Surrogate-model predictions

compound & symmetry & case & functional & result \\
\hline
monoclinic HfO2 & - & substitutional S on the O site in the first coordination shell of a single Cd atom replacing Hf & ML-HSE06 & reaction energy gain for Cd_Hf(-2) + S_O(0) → Cd_Hf–S_O(-2) 0.81 eV \\
silicon & - & single Cl interstitial and Pt on the Si sublattice on neighbouring sites & ML-HSE06 & binding energy of the complex formed via Pt_Si(-1) + Cl_i(+1) → Pt_Si–Cl_i(0) 1.23 eV \\
2H-AlN & - & 1NN complex of Zr on the Al sublattice with the Re_Al substitutional defect & ML-HSE06 & binding energy (Fermi level at mid-gap) -0.08 eV \\
wurtzite GaN & - & Hf substituting for Ga paired with a vacancy on the Ga site & ML-predicted HSE06 & fixed-charge binding energy (q = -2) 1.88 eV \\
α-Al2O3 & - & Ca-on-Al substitution and the Li_Al substitutional defect side by side & ML-predicted HSE06 & stabilization energy of the pair in Ca_Al(+1) + Li_Al(+1) → Ca_Al–Li_Al(+2) 1.16 eV \\
BN & F-43m & Ta on B's site next to interstitial Li & ML-predicted HSE06 & binding energy (positive if they attract) (Ta_B(+2) + Li_i(+1) → Ta_B–Li_i(+3)) -0.91 eV \\
4H-SiC & P63mc & C on Si's site next to vanadium (V, which isn't a vacancy) on C's site & ML-predicted HSE06 hybrid DFT & binding energy (positive if they attract) (C_Si(0) + vanadium_C(0) → C_Si–vanadium_C(0)) 2.1 eV \\